formula  space group  functional  result
CuGaO2  P63/mmc  ML-r2SCAN  mean linear thermal expansion at 300 K 6.7 ppm/K
B3 Ga1 Nd1  I4mm  ML-r²SCAN, quasi-harmonic to first order  mean linear thermal expansion at 300 K by r2SCAN 9.0 10⁻⁶/K
Cd4HgS5  I-4  ML-r²SCAN, quasi-harmonic to first order  mean linear thermal expansion at 300 K by r2SCAN 3.8 10⁻⁶/K
Cl5 Ga2 In3 O20 Sb10  P-1  ML-r²SCAN+U  mean linear thermal expansion at 300 K 9.6 ppm/K
Fe7 Ir4 Pd6 Rh1  P-62m  ML-r²SCAN, quasi-harmonic to first order  mean linear thermal expansion at 300 K by r2SCAN 10.4 10⁻⁶/K
Co1 Fe1 O8 P2  P1  ML-r²SCAN, quasi-harmonic to first order  mean linear thermal expansion at 300 K by r2SCAN 6.2 10⁻⁶/K
C8H8DyNO9  Pna21  ML-r2SCAN  mean linear thermal expansion at 300 K 13.4 ppm/K
Ge1 Ir2 Nb1  Fm-3m  ML-r2SCAN  mean linear thermal expansion at 300 K 11.7 ppm/K
O16 Sr2 Ti7  R-3  ML-r2SCAN  mean linear thermal expansion at 300 K 9.6 ppm/K
Cu1 K1 N2  Pnma  ML-r²SCAN, quasi-harmonic to first order  mean linear thermal expansion at 300 K by r2SCAN 25.0 10⁻⁶/K
BaLiTi2Tc3Ir3  P4/nmm  ML-r²SCAN, quasi-harmonic to first order  mean linear thermal expansion at 300 K by r2SCAN 9.4 10⁻⁶/K
HfTiN  I41md  ML-r²SCAN, quasi-harmonic to first order  mean linear thermal expansion at 300 K by r2SCAN 5.2 10⁻⁶/K
Ca2Ni3O8  C2/m  ML-r²SCAN, quasi-harmonic to first order  mean linear thermal expansion at 300 K by r2SCAN 6.1 10⁻⁶/K
O14 Ta4 Ti1 Zr1  Pnma  ML-r²SCAN, quasi-harmonic to first order  mean linear thermal expansion at 300 K by r2SCAN 3.8 10⁻⁶/K
O8 Pt1 Sn3  I-42m  ML-r²SCAN, quasi-harmonic to first order  mean linear thermal expansion at 300 K by r2SCAN 4.3 10⁻⁶/K
Bi1 Ge1 La2 Sc1  I4/mmm  ML-r2SCAN  mean linear thermal expansion at 300 K 11.9 ppm/K
Ba3 Fe2 In1 O8  P-3m1  ML-r2SCAN  mean linear thermal expansion at 300 K 11.8 ppm/K
Ca1 Mo1 O4  I4_1/a  ML-r2SCAN  mean linear thermal expansion at 300 K 12.6 ppm/K
Ti6In7Cu6Ge3N9  Cmcm  ML-r²SCAN, quasi-harmonic to first order  mean linear thermal expansion at 300 K by r2SCAN 13.1 10⁻⁶/K
MnZr4Si8  C2/m  ML-r²SCAN, quasi-harmonic to first order  mean linear thermal expansion at 300 K by r2SCAN 8.9 10⁻⁶/K
Ca2SiO4  Pnma  ML-r²SCAN, quasi-harmonic to first order  mean linear thermal expansion at 300 K by r2SCAN 7.9 10⁻⁶/K
Ca1 Si2 Sr2  I4/mmm  ML-r2SCAN  mean linear thermal expansion at 300 K 15.1 ppm/K
N1 Sb1 Sc1  Pmma  ML-r²SCAN+rVV10, quasi-harmonic to first order  mean linear thermal expansion at 300 K by r2SCAN 11.7 10⁻⁶/K
Ca3 Ge1 O1  Pm-3m  ML-r2SCAN  mean linear thermal expansion at 300 K 14.7 ppm/K
H4 La1 Th3  P6_3/mmc  ML-r²SCAN, quasi-harmonic to first order  mean linear thermal expansion at 300 K by r2SCAN 9.9 10⁻⁶/K
As1 Hf1 Te1  Immm  ML-r²SCAN+rVV10, quasi-harmonic to first order  mean linear thermal expansion at 300 K by r2SCAN 10.2 10⁻⁶/K
RuHf3N4  R-3m  ML-r²SCAN, quasi-harmonic to first order  mean linear thermal expansion at 300 K by r2SCAN 7.5 10⁻⁶/K
Ga1 Li1 Se4 Zn2  I-42m  ML-r²SCAN, quasi-harmonic to first order  mean linear thermal expansion at 300 K by r2SCAN 9.0 10⁻⁶/K
Ni1 V1 Zn1  Cmcm  ML-r²SCAN, quasi-harmonic to first order  mean linear thermal expansion at 300 K by r2SCAN 12.3 10⁻⁶/K
As2 Li4 Sr1  P1  ML-r2SCAN  mean linear thermal expansion at 300 K 22.5 ppm/K
Fe8 Hf3 In1  R3m  ML-r²SCAN, quasi-harmonic to first order  mean linear thermal expansion at 300 K by r2SCAN 9.8 10⁻⁶/K
Sc3O3N  P63/m  ML-r²SCAN, quasi-harmonic to first order  mean linear thermal expansion at 300 K by r2SCAN 7.0 10⁻⁶/K